Estimates, from a fitted model

# ML-estimated forbidden gap [electron-volts]; ML-estimated polycrystalline bulk modulus [GPa]; ML-estimated volume per atom [Å³]; ML-estimated room-temperature thermal conductivity [W m⁻¹ K⁻¹]; ML-estimated highest phonon frequency [cm⁻¹]
TaTe2Se1.4HO5.6 3.06, 42, 15.62, 1.23, 1385
Na<sub>3</sub>Cd(BiO<sub>2</sub>)<sub>5</sub> 2.76, 46, 16.38, 1.07, 602
RbTb2AgS4 2.22, 56, 24.6, 1.35, 293
Zn<sub>0.06</sub>Cd<sub>0.94</sub>O 2.57, 150, 12.95, 5.1, 383
KSmTe2 2.19, 29, 36.3, 1.81, 146
Ga<sub>2</sub>Si<sub>0.2</sub>Ge<sub>0.8</sub>O<sub>5</sub> 5.51, 140, 11.47, 4.81, 1014
CeAl<sub>0.2</sub>In<sub>2.8</sub>O<sub>6</sub> 2.98, 160, 13.38, 3.36, 681
Rb1.7Li0.3Mo2PbO8 3.53, 31, 17.55, 1.04, 934